## CaS(100) (Fm-3m) covered by Cr(111) (Im-3m)
ML-r²SCAN+rVV10 with HSE06 band edges results
remark: this method failed a lab check
n-type Schottky barrier height: 0.4 eV

## La3Ni2Ga intermetallic (P21/c)
ML-DFT (r2SCAN) results
predicted bandgap: 0.0 eV

## AgCoAuZn2 (Imm2)
ML-DFT (r2SCAN) results
bare plasma frequency ω_pl: 5.0 eV

## amorphous Zr85Al8Ta7 oxynitride with 32% N
ML-DFT (r2SCAN) results
remark: a learned potential made the glass
DC dielectric constant: 27

## Mo2C(010) (Pbcn) deposited on SiC2N4(111) (Pn-3m)
ML-r²SCAN+rVV10 results
remark: this method failed a lab check
ideal work of separation: 1.9 J m-2

## Au7B2BiS8 (P-1), (001) surface plane, from the bulk band edges
ML-DFT (r2SCAN) results
IP: 5.6 eV

## β-Al1.25Ga0.75O3/β-Al0.25In0.25Ga1.5O3 on β-AlGaO3(010)
an ML model of a dielectric-dependent hybrid + spin-orbit coupling results
remark: this method failed a lab check
valence band offset ΔE_v (positive if lower in β-Al0.25In0.25Ga1.5O3): -0.1 eV

## Lu5GeAs2 (I4/mcm)
ML-DFT (r2SCAN) results
remark: without LO-TO splitting
top zone-centre optical mode: 214 cm⁻¹